These calculated values have been blurred a little, so none is exact.

Using approximate DFT-r2SCAN, we find that the diffusion activation energy Q for diffusion of ruthenium-site copper via ruthenium vacancies in hcp ruthenium (P63/mmc, No. 194) is 4.72 eV.
For diffusion of aluminum-site palladium via aluminum vacancies in fcc aluminum (Fm-3m, No. 225), the approximate DFT-r2SCAN diffusion activation energy Q is about 2.1 eV.
Applied to diffusion of copper-site zirconium via copper vacancies in fcc copper (Fm-3m, No. 225), approximate DFT-r2SCAN gives the diffusion activation energy Q as about 1.3 eV.
The short answer is that the approximate DFT-r2SCAN diffusion activation energy Q for Sn migration by the vacancy mechanism in Ni (Fm-3m, fcc, on Ni's site, paired with a vacancy of Ni) is 2.6 eV.
The approximate DFT-r2SCAN prediction for the diffusion activation energy Q of Nb migration by the vacancy mechanism in Ti (P63/mmc, hcp, on Ti's site, paired with a vacancy of Ti) is about 3.3 eV.
Approximate DFT-r2SCAN puts the diffusion activation energy Q for Mn migration by the vacancy mechanism in Cu (Fm-3m, fcc, on Cu's site, paired with a vacancy of Cu) at about 1.91 eV.
We consider Zn migration by the vacancy mechanism in Ag (Fm-3m, fcc, on Ag's site, paired with a vacancy of Ag), for which the approximate DFT-r2SCAN diffusion activation energy Q is about 1.62 eV.
The approximate DFT-r2SCAN result for the diffusion activation energy Q of Zn migration by the vacancy mechanism in Ag (Fm-3m, fcc, on Ag's site, paired with a vacancy of Ag) is 1.13 eV.
